Output of a DFT surrogate for known or invented materials (not simulated directly):

Compound	Space group	Case	Functional	Remark	Ionization potential [eV]
(10-1) ErIn₁₅As₈P₈ surface	C2, No. 5	-	ML-DFT-r2SCAN	4f levels left out	5.27
(101) CdHfN₂ surface	I4₁/amd, No. 141	-	ML-r²SCAN+rVV10	-	4.30
Sr3MoO6	P21/c	(10-2) surface	ML-DFT-r2SCAN	-	4.57
(301) Ta₂Be₃CuB₂N₇ surface	Ima2, No. 46	-	ML-DFT-r2SCAN	-	4.04
Ti9GeO20	C2/m	(115) surface	ML-DFT-r2SCAN	-	7.63
Na2LiVTe4	Fddd	(001) surface	ML-r²SCAN+rVV10	-	5.10
(001) LiIn₂Al₂As₃S₂ surface	I-4m2, No. 119	-	ML-r²SCAN+rVV10	-	4.28
(010) BaZn₂O₃ surface	Cmc2₁, No. 36	-	ML-DFT-r2SCAN	-	4.54